Rough figures, taken from calculations and perturbed at random

formula & space group & system & theory & migration energy (along [0 0 1]) [eV] \\
\hline
SnO2 & P42/mnm & Cu on interstitial sites [+2], rutile, unpaired electrons: 1 & approximate HSE06 & 0.49 \\